Estimated by a model fitted to DFT

Fe in interstitial configuration with charge +1 in HfZrO4 (ordered ferroelectric) was studied in ML-predicted r2SCAN, where its activation energy for migration equals 2.11 eV.

C_i in charge state +2 in β-Ga2O3 was studied in ML-predicted r2SCAN, where its long-range migration barrier equals 1.32 eV.

Te substituting Si and migrating via a Si vacancy in TiSi2 (Fddd) (C54) was studied in ML-estimated r2SCAN, where its diffusion barrier equals 1.18 eV.

Mo(i), q = +3 in TiO2 (rutile) was studied in estimated r2SCAN, where its hopping barrier for long-range diffusion equals 1.79 eV.

Sb on interstitial sites [+3] in MgO (Fm-3m) (rock-salt) was studied in surrogate r2SCAN, where its migration barrier equals 2.13 eV.

Within surrogate r2SCAN, vacancy-assisted Na on Ga sites (with V_Ga) with charge -5 in zinc-blende GaAs is found to have a long-range migration barrier of 2.1 eV.

As_int with charge 0 in β-Si3N4 was studied in ML-predicted r2SCAN, where its kinetic barrier to long-range diffusion equals 0.27 eV.

The +2 state of interstitial Ba atoms in monoclinic HfO2 was studied in ML-r2SCAN, where its migration energy equals 2.14 eV.